Provenance: each value below was estimated by a machine-learned model emulating the named method, and none was calculated or measured. Some random noise has been added.

The ML-predicted HSE prediction for the complex binding energy (neutral pair from neutral constituents, energy released on pairing) of a pair made of the vanadium interstitial and substitutional Cd in diamond cubic silicon is about 2.02 eV.
Entry for the silver-hydrogen pair (Ag$_{Ge}$–H$_{Ge}$) in zinc blende SiGe (ordered alloy): ML-predicted HSE complex binding energy (neutral defects, isolated defects minus complex) = about 1.4 eV.
The short answer is that the ML-predicted HSE trapping energy (energy released when the neutral cluster binds one more neutral interstitial) for a single Pt interstitial added to a vacancy whose nearest neighbours include three Mg in diamond-cubic germanium (No. 227) is about 2.4 eV.
For Al on Si's site next to interstitial Al in zinc-blende SiGe (F-43m, an ordered alloy), ML-predicted HSE gives the binding energy E$_b$ (neutral defects, positive means attraction) as 1.8 eV.
With ML-predicted HSE, the binding energy E_b (neutral pair from neutral constituents, energy cost of separating the pair) for La on Si's site next to Ta on Si's site in diamond cubic Si (Fd-3m) is 4.2 eV.
The ML-predicted HSE neutral-interstitial binding energy for the Ag interstitial trapped by a complex of one vacancy and three Te on adjoining lattice sites in diamond-cubic germanium (Fd$\bar{3}$m, cubic) is 2.1 eV.
When an extra Au atom between lattice sites attached to the vacancy-centred B2V cluster in diamond-cubic Ge (Fd-3m) is treated with ML-predicted HSE, the attachment energy (one extra neutral interstitial joining a neutral cluster, positive if bound) is about 4.8 eV.
The E_bind for neutral defects (energy cost of separating the pair) obtained with ML-predicted HSE for Cd on Ge's site next to interstitial Zn in zinc-blende SiGe (F-43m, an ordered alloy) is about 2.04 eV.
For the full dissociation energy (cost of separating the cluster into a vacancy and individual dopants, all neutral) for a complex of one vacancy and one Be and two Se on adjoining lattice sites in diamond-cubic Ge (Fd-3m), the ML-predicted HSE value is 5.29 eV.
Result for a complex of one vacancy and one Sb on adjoining lattice sites in diamond-cubic Ge (Fd-3m) after capturing an interstitial F atom, ML-predicted HSE level, neutral-interstitial binding energy: about 1.36 eV.
